Estimates, from a fitted model

Assume the ML-estimated E_g of Na₀.₉₇K₀.₀₃DyPd₆O₈ is 0.32 eV.
Assume the ML-estimated E_g of NaP₇Pb₉O₂₇ is 4.37 eV.
Assume the ML-estimated E_g of SnCH₅I₂.₈Br₀.₂N₂ is 1.74 eV.
Assume the ML-estimated E_g of PrFe₀.₉Ga₀.₁O₃ is 2.33 eV.
Assume the ML-estimated E_g of BaNdS₄ is 1.95 eV.
Assume the ML-estimated E_g of RbHfCuS₃ is 1.92 eV.
Assume the ML-estimated E_g of Pb₀.₄₉Ca₀.₅₁Se is 1.56 eV.
Assume the ML-estimated E_g of BaZrS₂.₂₉Se₀.₇₁ is 1.59 eV.
Assume the ML-estimated E_g of Sb₀.₂₅Ta₀.₇₅F₅ (space group C2/c) is 5.73 eV.
Assume the ML-estimated E_g of Pb₀.₆₅Sr₀.₃₅S is 2.04 eV.
Assume the ML-estimated E_g of NbPO₄ (space group Pna2₁) is 2.99 eV.
Assume the ML-estimated E_g of Cs2Hg3Te4 is 1.98 eV.